Surrogate-model predictions

ML-DFT-HSE06 gives Ag on Hf's site next to Al on Hf's site in HfO2 in Pca21 (remark: shallow levels aren't counted) a double acceptor level (−1/−2) above Ev of 1.39 eV.